Q: What does ML-r2SCAN+rVV10 with HSE06 band edges give for Co_Zn in Zn2P2S6 in C2/m (defect formation energy minimized over growth conditions) (remark: further charges may be stable)?
A: The formation energy with Fermi level in mid gap is -0.05 eV.

Q: What does ML-r2SCAN with HSE06's shift give for amorphous Si0.74Hf0.26O2 (remark: a learned potential made the glass; this method failed a lab check)?
A: The predicted Tauc gap is 6.33 eV.